Source of all values: a machine-learned model estimating the named method's output, not calculations or measurements. Some random noise has been added.

This section concerns LaScO3(100) (orthorhombic perovskite type) coated with W(110), with 3.3 atoms/nm² of Mg at the boundary (remark: this method failed a lab check: a work of adhesion's change between two substrates), whose relaxed interfacial work of separation in ML-predicted r2SCAN+rVV10 is 1.33 J m-2.
For the E_b for neutral pair from neutral constituents (energy cost of separating the pair) of Sc on Ga's site next to interstitial F in β-Ga2O3 (C2/m), ML-predicted DFT-HSE06 yields 1.4 eV.
In the case of the complex formed by a substitutional Cr impurity and W at an interstitial site (Cr$_{Si}$–W$_{i}$) in diamond cubic elemental silicon, the E$_{bind}$ for neutral defects (positive = bound) from ML-predicted DFT-HSE06 is 2.8 eV.
The ML-predicted DFT-HSE06 result for the binding energy E_b (positive means attraction) for neutral pair from neutral constituents of interstitial Hf next to interstitial Ni in diamond cubic Si (Fd-3m) is about 1.1 eV.
The entry for a W-on-Ti substitution complexed with an As-on-O substitution in tetragonal SrTiO3 (I4/mcm, tetragonal) records the ML-predicted DFT-HSE06 binding energy of the complex for neutral pair from neutral constituents (positive means attraction) as about 1.15 eV.
The ML-predicted DFT-r2SCAN number for the relaxed interfacial work of separation of the Pd(111)/Ta2C(01-12) (anti-CdI2 type) interface after the addition of 0.43 ML of Zr (remark: not checked against measurements) is about 3.3 J m-2.
Next is the Mn_i defect at the junction of amorphous Sc0.9Si0.1O1.55 and Ge(001) (remark: an idealized interface; a learned potential made the glass), where ML-predicted DFT-r2SCAN puts the dopant segregation energy (best interface site relative to the semiconductor interior, negative if the interface is preferred) at -1.14 eV.
Evaluating the binding energy (positive if they attract) (between neutral defects) for the chromium–aluminum complex (Cr_{i}–Al_{i}) in molybdenite (MoS2) (P6_3/mmc) with ML-predicted DFT-HSE06 gives about 0.73 eV.
Based on ML-predicted r2SCAN+rVV10, the relaxed work of adhesion for Pd(111)/ZrO2(111) (baddeleyite structure) with 5.1 Mg atoms per square nanometre between film and substrate (remark: this method failed a lab check: a work of adhesion's change between two substrates) is estimated at 1.64 J m-2.
Q: What is the ML-predicted DFT-r2SCAN segregation energy for an interstitial vanadium atom located at the Si(001)/amorphous HfSiO4 boundary (remark: an idealized interface; a learned potential made the glass)? A: about 0.4 eV.
We report the ML-predicted DFT-r2SCAN impurity-modified work of separation for the Pt(111)/O-terminated PtCoO2(0001) (delafossite type) boundary decorated with 1.0e15 atoms/cm² of B (remark: not checked against measurements) as 4.0 J m-2.
